Surrogate-model predictions for materials that may not exist (not simulated directly):

Calculations on RaHfF6 (radium hafnium fluoride) (R-3m) with ML-r2SCAN shifted to the HSE06 gap yield a refractive-index anisotropy at 589 nm of 0.0216. Calculations on the BaSe(100)/AlGaAs2(001) [zincblende (100)] heterojunction with ML-r2SCAN+rVV10 with HSE06 band edges yield a conduction-band edge of BaSe above that of AlGaAs2 of -0.23 eV.